Predictions of a model fitted to DFT (not first-principles results):

TaNiRuPd (Pmmm); ML-r²SCAN; predicted band gap 0.00 eV
GeTeO5 (P-1), (011) surface; ML-r²SCAN+U; surface energy 1.06 J/m²
Zn0.4375Cd0.5625Se/Zn0.1875Mg0.8125Se on Zn0.625Cd0.375Se(001); ML-HSE06 + SOC (remark: this method failed a lab check); hole barrier from the first layer into the second 0.73 eV
terbium disilicate (Tb₂Si₂O₇) (Pnma, No. 62), (0 1 0) facet; ML-r²SCAN; surface energy 1.42 J/m²
amorphous 75.1TiO₂-23.4GeO₂-1.5Nb₂O₅ (mol%); ML-r²SCAN (remark: a learned potential made the glass); static dielectric constant 21.2
Cd₀.₁₂₅Mg₀.₈₇₅S/In₀.₃₁₂₅Ga₀.₆₈₇₅P on a (110) GaP substrate; ML-HSE06 + SOC (remark: this method failed a lab check); hole barrier from the first layer into the second -1.93 eV
MgTi₆Al₈Pd₂₀ (R3̄, No. 148), (0001) facet; ML-GGA-PBEsol; work function 4.28 eV
SbAsS₃ (Pnma, No. 62), (1 0 1) facet; ML-r²SCAN+rVV10; surface energy 0.25 J/m²